Calculated results with some random noise added

When an oxygen divacancy (V_O–V_O) in ordered Hf0.5Zr0.5O2 (Pc, #7) (an ordered alloy) is calculated with approximate DFT-HSE06, the binding energy (positive if they attract) (v_O(+2) + v_O(+2) → v_O–v_O(+4)) is -0.37 eV.
We ran approximate DFT-HSE06 on a Mg–P defect pair (Mg_Ga–P_N) in wurtzite gallium mononitride (remark: Mg_Ga–P_N can rearrange into a lower defect) and found that its binding energy (positive if they attract) (Mg_Ga(-1) + P_N(+1) → Mg_Ga–P_N(0)) is 1.32 eV.
We ran approximate DFT-HSE06 on a C–S defect pair (C_As–S_As) in zinc-blende gallium monoarsenide (F-43m, #216) and found that its binding energy (positive if they attract) (Fermi level at the valence band's top) is 0.3 eV.
When a Ge–vacancy defect pair (Ge_Si–V_N) in beta-trisilicon tetranitride is calculated with approximate DFT-HSE06, the binding energy (positive if they attract) (Ge_Si(0) + v_N(+3) → Ge_Si–v_N(+3)) is 0.05 eV.
When a vacancy–H defect pair (V_C–H_i) in diamond (carbon) is calculated with approximate DFT-HSE06, the binding energy (positive if they attract) (v_C(-1) + H_i(-1) → v_C–H_i(-2)) is 5.47 eV.
We ran approximate DFT-HSE06 on F on O's site next to Ga on Mg's site in MgO (Fm-3m) and found that its binding energy (positive if they attract) (between neutral defects) is 2.21 eV.
When a S–Si defect pair (S_O–Si_Hf) in m-hafnium(IV) oxide is calculated with approximate DFT-HSE06 (remark: some electrons of S_O–Si_Hf(-2) may be the host's own; some electrons of Si_Hf(-2) may be the host's own; a level of S_O–Si_Hf may be missing), the binding energy (positive if they attract) (Fermi level at the conduction band's bottom) is 0.82 eV.
We ran approximate DFT-HSE06 on Zn on In's site next to a vacancy of P in zinc-blende InP (F-43m) and found that its binding energy (positive if they attract) (Fermi level at the valence band's top) is 1.09 eV.
When a Si–Si defect pair (Si_Sc–Si_Sc) in cubic scandium sesquioxide is calculated with approximate DFT-HSE06, the binding energy (positive if they attract) (Si_Sc(+1) + Si_Sc(+1) → Si_Sc–Si_Sc(+2)) is 0.45 eV.
We ran approximate DFT-HSE06 on C on B's site next to interstitial H in BN (F-43m) and found that its binding energy (positive if they attract) (C_B(+1) + H_i(-1) → C_B–H_i(0)) is 3.17 eV.
We ran approximate DFT-HSE06 on a P–H defect pair (P_Si–H_i) in β-carborundum and found that its binding energy (positive if they attract) (P_Si(+1) + H_i(+1) → P_Si–H_i(+2)) is -0.22 eV.
We ran approximate DFT-HSE06 on an Al–F defect pair (Al_Ti–F_O) in rutile titanium(IV) oxide (remark: sensitive to the host's soft mode) and found that its binding energy (positive if they attract) (Al_Ti(-1) + F_O(+1) → Al_Ti–F_O(0)) is 0.34 eV.